Values estimated by a neural network for materials that may not exist (not simulated directly)

Formula & Symmetry & System & Method & DFT (RPBE) adsorption energy for N* [eV] \\
\hline
ThNi3Si2 & C2/m & (131) surface & ML-RPBE & -1.03 \\